Estimated by a model fitted to DFT

ZnSe [F-43m], Fe migration by the interstitial mechanism, zinc-blende, charge +3 by ML-estimated r2SCAN => migration barrier 0.77 eV
monoclinic HfO2 [P21/c], Mg on Hf's site next to interstitial Fe by ML-HSE06 => binding energy of the complex (> 0 is attractive) for Mg_Hf^0 + Fe_i^3+ ⇌ (Mg_Hf-Fe_i)^3+ 1.22 eV